Output of a DFT surrogate for real and hypothetical materials (not first-principles results).

According to ML-HSE06 + spin-orbit coupling, the interface of InₓGa₁₋ₓAs (x = 0.4375) with In₀.₅₆₂₅Al₀.₂₅Ga₀.₁₈₇₅P grown on GaAs₀.₈₁₂₅Sb₀.₁₈₇₅(001) (remark: this method failed a lab check) has a ΔE_v (first layer relative to the second layer) of 0.7 eV.
According to ML-HSE06 + spin-orbit coupling, In0.3125Al0.6875As0.4375Sb0.5625/InAs on ZnTe(001) (remark: this method failed a lab check) has a ΔE_v (first layer relative to the second layer) of 0.1 eV.
According to ML-HSE06 + spin-orbit coupling, the interface of AlAs₁₋ₓSbₓ (x = 0.8125) with InₓAl₁₋ₓSb (x = 0.375) grown on GaSb(001) (remark: this method failed a lab check) has a ΔE_v (first layer relative to the second layer) of -0.4 eV.
At the ML-HSE06 + spin-orbit coupling level, In0.75Al0.125Ga0.125As/In0.1875Ga0.8125Sb on GaP(001) (remark: this method failed a lab check) shows a ΔE_v (first layer relative to the second layer) of -1.0 eV.
According to ML-HSE06 + spin-orbit coupling, the interface of GaAs₁₋ₓPₓ (x = 0.375) with InₓGa₁₋ₓP (x = 0.5) grown on GaAs(001) (remark: this method failed a lab check) has a ΔE_v (first layer relative to the second layer) of 0.4 eV.
At the ML-HSE06 + spin-orbit coupling level, the interface of Zn₀.₈₁₂₅Cd₀.₁₈₇₅S₀.₁₂₅Te₀.₈₇₅ with Hg₀.₂₅Cd₀.₅₆₂₅Mg₀.₁₈₇₅Se grown on GaSb(110) (remark: this method failed a lab check) shows a ΔE_v (first layer relative to the second layer) of 0.7 eV.
At the ML-HSE06 + spin-orbit coupling level, the interface of ZnSe with InₓAl₁₋ₓP (x = 0.5625) grown on ZnSe(001) (remark: this method failed a lab check) shows a ΔE_v (first layer relative to the second layer) of -0.2 eV.
According to ML-HSE06 + spin-orbit coupling, the interface of ZnS₁₋ₓTeₓ (x = 0.6875) with In₀.₀₆₂₅Al₀.₆₂₅Ga₀.₃₁₂₅As grown on Ge(110) (remark: this method failed a lab check) has a ΔE_v (first layer relative to the second layer) of 0.2 eV.
At the ML-HSE06 + spin-orbit coupling level, the interface of InₓAl₁₋ₓSb (x = 0.0625) with AlAs₁₋ₓSbₓ (x = 0.0625) grown on GaSb(001) (remark: this method failed a lab check) shows a ΔE_v (first layer relative to the second layer) of 0.4 eV.
At the ML-HSE06 + spin-orbit coupling level, the interface of In₀.₃₇₅Al₀.₆₂₅As₀.₆₈₇₅Sb₀.₃₁₂₅ with Hg₀.₃₁₂₅Mg₀.₆₈₇₅Se₀.₂₅Te₀.₇₅ grown on Zn₀.₁₈₇₅Cd₀.₈₁₂₅Te(001) (remark: this method failed a lab check) shows a ΔE_v (first layer relative to the second layer) of 0.7 eV.
At the ML-HSE06 + spin-orbit coupling level, Si0.625Ge0.375/Si0.0625Ge0.84375Sn0.09375 on Si0.75Ge0.25(001) (remark: this method failed a lab check) shows a ΔE_v (first layer relative to the second layer) of -0.8 eV.
According to ML-HSE06 + spin-orbit coupling, the interface of In₀.₀₆₂₅Al₀.₉₃₇₅As₀.₃₁₂₅P₀.₆₈₇₅ with In₀.₀₆₂₅Al₀.₈₇₅Ga₀.₀₆₂₅P grown on GaAs₀.₂₅P₀.₇₅(001) (remark: this method failed a lab check) has a ΔE_v (first layer relative to the second layer) of 0.2 eV.
At the ML-HSE06 + spin-orbit coupling level, the interface of InAs with In₀.₃₁₂₅Al₀.₆₈₇₅As₀.₅P₀.₅ grown on GaSb(001) (remark: this method failed a lab check) shows a ΔE_v (first layer relative to the second layer) of 0.2 eV.
According to ML-HSE06 + spin-orbit coupling, the interface of InₓGa₁₋ₓAs (x = 0.8125) with In₀.₁₂₅Al₀.₈₇₅As₀.₁₂₅P₀.₈₇₅ grown on GaAs(001) (remark: this method failed a lab check) has a ΔE_v (first layer relative to the second layer) of 1.1 eV.
According to ML-HSE06 + spin-orbit coupling, the interface of InₓGa₁₋ₓSb (x = 0.3125) with In₀.₃₇₅Al₀.₆₂₅As₀.₅Sb₀.₅ grown on InP(001) (remark: this method failed a lab check) has a ΔE_v (first layer relative to the second layer) of 0.7 eV.
According to ML-HSE06 + spin-orbit coupling, the interface of InP with AlₓGa₁₋ₓAs (x = 0.5) grown on GaAs(110) (remark: this method failed a lab check) has a ΔE_v (first layer relative to the second layer) of 0.1 eV.
At the ML-HSE06 + spin-orbit coupling level, InAs/GaAs on GaAs(001) (remark: this method failed a lab check) shows a ΔE_v (first layer relative to the second layer) of 0.4 eV.
At the ML-HSE06 + spin-orbit coupling level, the interface of InₓGa₁₋ₓN (x = 0.25) with In₀.₁₈₇₅Al₀.₃₇₅Ga₀.₄₃₇₅N grown on GaN(0001) (remark: this method failed a lab check) shows a ΔE_v (first layer relative to the second layer) of 0.3 eV.
At the ML-HSE06 + spin-orbit coupling level, the interface of In₀.₆₂₅Al₀.₃₇₅As₀.₃₁₂₅P₀.₆₈₇₅ with InₓGa₁₋ₓP (x = 0.1875) grown on InP(001) (remark: this method failed a lab check) shows a ΔE_v (first layer relative to the second layer) of -0.3 eV.
According to ML-HSE06 + spin-orbit coupling, the interface of AlₓGa₁₋ₓSb (x = 0.625) with In₀.₄₃₇₅Al₀.₅₆₂₅As₀.₇₅Sb₀.₂₅ grown on InP(001) (remark: this method failed a lab check) has a ΔE_v (first layer relative to the second layer) of 0.6 eV.
According to ML-HSE06 + spin-orbit coupling, the interface of Al₀.₇₅Ga₀.₂₅As₀.₁₈₇₅P₀.₈₁₂₅ with Al₀.₀₆₂₅Ga₀.₉₃₇₅As₀.₃₇₅P₀.₆₂₅ grown on GaP(001) (remark: this method failed a lab check) has a ΔE_v (first layer relative to the second layer) of -0.6 eV.
At the ML-HSE06 + spin-orbit coupling level, MgS0.0625Te0.9375/Al0.125Ga0.875As0.8125Sb0.1875 on InP(001) (remark: this method failed a lab check) shows a ΔE_v (first layer relative to the second layer) of -0.8 eV.
According to ML-HSE06 + spin-orbit coupling, the interface of Ga₁₋ₓGeₓ (x = 0.53125) with Si₁₋ₓGeₓ (x = 0.5) grown on Si₀.₅₃₁₂₅Ge₀.₄₆₈₇₅(001) (remark: this method failed a lab check) has a ΔE_v (first layer relative to the second layer) of 0.5 eV.
At the ML-HSE06 + spin-orbit coupling level, the interface of ZnSe₁₋ₓTeₓ (x = 0.6875) with MgSe₁₋ₓTeₓ (x = 0.0625) grown on ZnSe₀.₃₁₂₅Te₀.₆₈₇₅(001) (remark: this method failed a lab check) shows a ΔE_v (first layer relative to the second layer) of 1.3 eV.